{"compound": "monoclinic Os₃Ta₅", "space_group": "#10", "method": "ML-r2SCAN", "interband ε2 (2 eV)": 32.0}
{"compound": "orthorhombic AgCa₂Se", "space_group": "#38", "method": "ML-r2SCAN", "interband ε2 (2 eV)": 7.6}